Surrogate-model predictions

Calculations on orthorhombic Cu3Ge(001)/orthorhombic Ir3Si4(100) with ML-r2SCAN+rVV10 yield an interfacial work of separation of 2.52 J m⁻².
Calculations on hexagonal Re(10-10)/hexagonal NbAu2(10-10) with ML-r2SCAN+rVV10 yield an interfacial work of separation of 6.05 J m⁻².
Calculations on Fm-3m Rh(111) on R-3 ZnPtF6(01-12) with ML-r2SCAN+rVV10 (remark: this method failed a lab check: work of separation) yield an interfacial work of separation of 0.86 J m⁻².
Calculations on B2 SmRh(110)/orthorhombic TaNi3(001) with ML-r2SCAN+rVV10 yield an interfacial work of separation of 3.43 J m⁻².
With ML-r2SCAN+rVV10, we obtain for tetragonal Nb3Si2(100)/hexagonal YCu5(10-10) an interfacial work of separation of 3.25 J m⁻².
With ML-r2SCAN+rVV10, we obtain for tetragonal WSi2(101)/tetragonal HfH2(101) an interfacial work of separation of 2.93 J m⁻².
With ML-r2SCAN+rVV10, we obtain for hexagonal close-packed Os(0001)/orthorhombic IrGe(011) an interfacial work of separation of 3.78 J m⁻².
Calculations on hexagonal AuSn(0001)/cubic RuAl(110) with ML-r2SCAN+rVV10 yield an interfacial work of separation of 2.72 J m⁻².
With ML-r2SCAN+rVV10, we obtain for HfO2(010) (Pbca)/cubic ScN(100) an interfacial work of separation of 1.08 J m⁻².
Calculations on cubic MgPd(110)/tetragonal Ti5Si4(001) with ML-r2SCAN+rVV10 yield an interfacial work of separation of 2.39 J m⁻².
Calculations on a film of CuAu(101) on N-terminated TaN(11−21) (ε-TaN structure) with ML-r2SCAN+rVV10 (remark: this method has passed no lab check, and failed one on pairs that react) yield an interfacial work of separation of 2.17 J m⁻².
Calculations on cubic Cu3NbSe4(110)/orthorhombic CaZrO3(001) with ML-r2SCAN+rVV10 yield an interfacial work of separation of 0.88 J m⁻².
Calculations on hexagonal HfB2(11-20)/rhombohedral LaAlO3(01-12) with ML-r2SCAN+rVV10 (remark: this method failed a lab check: work of separation) yield an interfacial work of separation of 2.6 J m⁻².
With ML-r2SCAN+rVV10, we obtain for monoclinic Ga4GeO8(001)/tetragonal Ba2ZrO4(110) an interfacial work of separation of 1.43 J m⁻².
Calculations on cubic YSb(100)/orthorhombic ScAlN2(010) [wurtzite (10-10)] with ML-r2SCAN+rVV10 (remark: this method failed a lab check: work of separation) yield an interfacial work of separation of 1.17 J m⁻².
Calculations on cubic ZrC(100)/α-Al(110) with ML-r2SCAN+rVV10 yield an interfacial work of separation of 2.4 J m⁻².
Calculations on cubic Ca3BiN(110)/cubic GaAs(110) with ML-r2SCAN+rVV10 yield an interfacial work of separation of 0.81 J m⁻².
Calculations on C2/m TiO(20-1) on Pm-3m MgAg(100) with ML-r2SCAN+rVV10 yield an interfacial work of separation of 1.63 J m⁻².
Calculations on B1 NaI(100)/cubic BN(100) with ML-r2SCAN+rVV10 yield an interfacial work of separation of 0.35 J m⁻².
Calculations on TaN(10-10) (P-6m2)/trigonal Ti2O(01-11) with ML-r2SCAN+rVV10 yield an interfacial work of separation of 3.6 J m⁻².
Calculations on D0a Cu3Al(021)/hexagonal Tc(10-11) with ML-r2SCAN+rVV10 yield an interfacial work of separation of 4.19 J m⁻².
With ML-r2SCAN+rVV10, we obtain for α-W(110)/tetragonal Ga2Te5(100) (remark: this method failed a lab check: work of separation) an interfacial work of separation of 2.49 J m⁻².
Calculations on a film of Pt3Sn(111) on VN(001) (rock salt type) with ML-r2SCAN+rVV10 (remark: this method has passed no lab check, and failed one on pairs that react) yield an interfacial work of separation of 1.73 J m⁻².
With ML-r2SCAN+rVV10, we obtain for Sn(100) on SrO(001) (rock salt structure) (remark: this method failed a lab check: a work of adhesion's change between two substrates) an interfacial work of separation of 0.67 J m⁻².
With ML-r2SCAN+rVV10, we obtain for rhombohedral RbLaS2(10-14)/cubic BaF2(110) an interfacial work of separation of 0.71 J m⁻².
Calculations on a film of AgMg(110) on BeO(10−10) (wurtzite type) with ML-r2SCAN+rVV10 (remark: this method failed a lab check: a work of adhesion's change between two substrates) yield an interfacial work of separation of 0.95 J m⁻².
With ML-r2SCAN+rVV10, we obtain for fcc Cu(110)/orthorhombic FeAl3Si2(001) an interfacial work of separation of 3.46 J m⁻².
With ML-r2SCAN+rVV10, we obtain for a film of Re(0001) on Ca-terminated CaZrO3(010) (orthorhombic perovskite type) (remark: this method failed a lab check: a work of adhesion's change between two substrates) an interfacial work of separation of 1.13 J m⁻².
Calculations on tetragonal TiAl(110)/tetragonal MnF2(100) with ML-r2SCAN+rVV10 (remark: this method failed a lab check: work of separation) yield an interfacial work of separation of 1.54 J m⁻².
With ML-r2SCAN+rVV10, we obtain for I4/mcm Hf2Ge(112) on Im-3m Mo(100) an interfacial work of separation of 4.56 J m⁻².
Calculations on Fm-3m Ir(100) on Pmn21 WTe2(001) with ML-r2SCAN+rVV10 yield an interfacial work of separation of 1.72 J m⁻².
Calculations on orthorhombic BiInO3(110)/cubic TiPtGe(100) with ML-r2SCAN+rVV10 yield an interfacial work of separation of 1.67 J m⁻².